A fitted model's guesses for real and hypothetical materials (not simulated directly).

ML-r2SCAN predicts that PaAl2InPd2O10 [P312] has an effective mass (holes) of 4 mₑ.
ML-r2SCAN+rVV10 gives the (10-2) surface of Ag5AlS4 [P21] a valence band maximum below the vacuum level of 5.7 eV.
an ML model of a learned potential gives melt-quenched amorphous yttrium silicon lanthanum oxide (Si/(Y+Si+La) = 0.42, La/(Y+Si+La) = 0.11) a mass density (ρ) of 4.3 g/cc.
ML-HSE06 predicts that Rb2Ga6Si3Te3Rh2S4 [I-42d] has a high-frequency dielectric constant ε<sub>∞</sub> of 9.
ML-r2SCAN+rVV10 gives a bilayer of Mg<sub>2</sub>Al<sub>2</sub>S<sub>5</sub> (remark: this method failed a lab check) a work of separation of 0.25 J/m2.
ML-r2SCAN, quasi-harmonic to first order predicts that K<sub>8</sub>CaBAu<sub>46</sub> [Pm-3n] has a r²SCAN orientation-averaged coefficient of linear thermal expansion at 300 K of 17 ppm/K.
ML-r2SCAN+rVV10 gives amorphous Si49Hf40Al11 oxide (remark: a learned potential made the glass) an energy of formation ΔE<sub>f</sub> of -3.3 eV/atom.
ML-PBE0 gives ordered CsK<sub>1.5</sub>Na<sub>0.5</sub>NbO<sub>4</sub> [R3] a predicted band gap of 6.2 eV.